Learned estimates of DFT results for real and hypothetical materials (not calculations).

## amorphous Ta78Ba22 oxide
ML-r2SCAN+rVV10 results
remark: a learned potential made the glass
gravimetric density: 7.20 g cm⁻³